largely disordered Pb3Al/amorphous Al2O3 interface
functional: ML-r2SCAN
remark: a learned potential made the glass
unrelaxed interfacial separation energy per unit area: 0.68 J/m^2

crystalline Mo3HfN4/amorphous HfSiO4 interface, interfacial oxygen 7 nm⁻²
functional: ML-r2SCAN
remark: a learned potential made the glass
unrelaxed interfacial separation energy per unit area: 2.43 J/m^2

largely disordered Zn3Ir/amorphous Al2O3 interface
functional: ML-r2SCAN
remark: a learned potential made the glass
unrelaxed interfacial separation energy per unit area: 1.42 J/m^2

Al3Ba/amorphous HfO2 interface
functional: ML-r2SCAN
remark: a learned potential made the glass
unrelaxed interfacial separation energy per unit area: 1.75 J/m^2

crystalline NbZrN2 on amorphous ZrO2
functional: ML-r2SCAN
remark: a learned potential made the glass
unrelaxed interfacial separation energy per unit area: 2.41 J/m^2

largely disordered PdAl/amorphous ZrO2 interface
functional: ML-r2SCAN
remark: a learned potential made the glass
unrelaxed interfacial separation energy per unit area: 2.24 J/m^2

largely disordered LaTc/amorphous Al2O3 interface, interfacial oxygen 2 nm⁻²
functional: ML-r2SCAN
remark: a learned potential made the glass
unrelaxed interfacial separation energy per unit area: 3.31 J/m^2

crystalline LuTaN2/amorphous Al2O3 interface
functional: ML-r2SCAN
remark: a learned potential made the glass
unrelaxed interfacial separation energy per unit area: 1.42 J/m^2